Task: estimate the ML-r²SCAN+rVV10 result for rhombohedral Rh3Sn6Zn2Sc10(11-26) surface [R3].
Answer: work function φ 3.75 eV

Task: estimate the ML-r2SCAN result for orthorhombic GaTa3Si(110) surface [Cmmm].
Answer: work function φ 4.32 eV